Task: estimate the ML-r2SCAN+rVV10 result for a-Ag9Si27Te24Se40 (at.%) (remark: a learned potential made the glass).
Answer: formation energy E_f -0.17 eV/atom

Q: What does ML-r2SCAN give for Fe65Zr23B12 amorphous alloy (at.%) (remark: a learned potential made the glass)?
A: The formation energy E_f is 0.01 eV/atom.

Q: What does ML-r2SCAN+rVV10 give for a-GeO2–SnO2–SiO2 (72 mol% GeO2, 22 mol% SnO2, 6 mol% SiO2) (remark: a learned potential made the glass)?
A: The formation energy E_f is -1.75 eV/atom.

Task: estimate the ML-r2SCAN+rVV10 result for a-TeO2–TiO2–ZrO2 (52 mol% TeO2, 33 mol% TiO2, 15 mol% ZrO2) (remark: a learned potential made the glass).
Answer: formation energy E_f -2.18 eV/atom

Q: What does ML-r2SCAN+rVV10 give for a-SiO2–HfO2–GeO2–BaO (70 mol% SiO2, 13 mol% HfO2, 13 mol% GeO2, 4 mol% BaO) (remark: a learned potential made the glass)?
A: The formation energy E_f is -2.91 eV/atom.

Task: estimate the ML-r2SCAN+rVV10 result for a-GeO0.14N1.24 (remark: a learned potential made the glass).
Answer: formation energy E_f -0.40 eV/atom

Task: estimate the ML-r2SCAN+rVV10 result for a-Al0.87Si0.13O0.87N0.47 (remark: a learned potential made the glass).
Answer: formation energy E_f -2.48 eV/atom

Task: estimate the ML-r2SCAN+rVV10 result for amorphous Ir34Si30W24Hf12 oxide (remark: a learned potential made the glass).
Answer: formation energy E_f -2.41 eV/atom

Q: What does ML-r2SCAN+rVV10 give for a-MgO–TiO2 (85 mol% MgO, 15 mol% TiO2) (remark: a learned potential made the glass)?
A: The formation energy E_f is -2.96 eV/atom.

Q: What does ML-r2SCAN+rVV10 give for amorphous Te84La16 oxynitride with 38% N (remark: a learned potential made the glass)?
A: The formation energy E_f is -1.05 eV/atom.

Q: What does ML-r2SCAN+rVV10 give for a-HfO2–ZrO2–Ta2O5 (62.8 mol% HfO2, 30.9 mol% ZrO2, 6.4 mol% Ta2O5) (remark: a learned potential made the glass)?
A: The formation energy E_f is -3.62 eV/atom.

Q: What does ML-r2SCAN+rVV10 give for a-Al0.37Hf0.33Si0.3O1.56N0.17 (remark: a learned potential made the glass)?
A: The formation energy E_f is -3.08 eV/atom.

Task: estimate the ML-r2SCAN+rVV10 result for amorphous Nb80Al13La7 oxide (remark: a learned potential made the glass).
Answer: formation energy E_f -2.95 eV/atom

Task: estimate the ML-r2SCAN+rVV10 result for amorphous Rh62Ba29Zn9 oxide (remark: a learned potential made the glass).
Answer: formation energy E_f -1.78 eV/atom

Q: What does ML-r2SCAN+rVV10 give for a-In20Li13Te53S14 (at.%) (remark: a learned potential made the glass)?
A: The formation energy E_f is -0.35 eV/atom.

Task: estimate the ML-r2SCAN result for Ti64Zr10B26 amorphous alloy (at.%) (remark: a learned potential made the glass).
Answer: formation energy E_f -0.20 eV/atom

Task: estimate the ML-r2SCAN+rVV10 result for a-Cu24Si38H38 (at.%, density 2.310 g/cm³) (remark: a learned potential made the glass).
Answer: formation energy E_f 0.16 eV/atom

Task: estimate the ML-r2SCAN+rVV10 result for amorphous Fe63Nb37 oxide (remark: a learned potential made the glass).
Answer: formation energy E_f -2.46 eV/atom

Task: estimate the ML-r2SCAN result for Co58Ga22W15Ti5 amorphous alloy (at.%) (remark: a learned potential made the glass).
Answer: formation energy E_f 0.05 eV/atom

Task: estimate the ML-r2SCAN+rVV10 result for a-Sb39Te17S44 (at.%) (remark: a learned potential made the glass).
Answer: formation energy E_f -0.14 eV/atom

Q: What does ML-r2SCAN+rVV10 give for amorphous Si59Ta28Al13 oxide (remark: a learned potential made the glass)?
A: The formation energy E_f is -2.98 eV/atom.

Q: What does ML-r2SCAN+rVV10 give for a-Ga12Se52S36 (at.%) (remark: a learned potential made the glass)?
A: The formation energy E_f is -0.09 eV/atom.

Q: What does ML-r2SCAN+rVV10 give for a-TiO2–ZrO2–Bi2O3 (42.8 mol% TiO2, 41.6 mol% ZrO2, 15.6 mol% Bi2O3) (remark: a learned potential made the glass)?
A: The formation energy E_f is -2.99 eV/atom.

Task: estimate the ML-r2SCAN+rVV10 result for amorphous Ba72Si28 oxide (remark: a learned potential made the glass).
Answer: formation energy E_f -3.13 eV/atom